* InVF4 (C2/c, #15): ML-r2SCAN+U E(VB) − E(VB−1) in the spin channel of the valence-band maximum 0.297 eV
* orthorhombic Mg2SiO4(010) covered by body-centered cubic Li(110): ML-r2SCAN+rVV10 shortest distance across the interface 1.84 Å
* SrPd3Si (P4mm): ML-r²SCAN cell volume per atom 18.8 A^3/atom
* Ni5Ti2Al (Cmmm, #65): ML-r²SCAN B 193 GPa
* RbGaCr2O8 (C2/m, #12), H in an interstitial position (H_{i}): ML-r2SCAN with HSE06 band edges (remark: further charges may be stable) (+1/0) CTL below the CBM 1.74 eV
* vanadyl arsenate (P4/n, #85), T = 300 K: ML-r²SCAN lattice thermal conductivity at a crystallite size of 100 nm 6.4 W/m·K
* La2Ni2Pd3 (Cmmm, #65): ML-r²SCAN spectral reflectance R(λ) at 450 nm 51.4 %
* Na9FeCo7S16 (Pbcn, #60): ML-r²SCAN vibrational free energy F_vib at T = 1000 K -326 meV per atom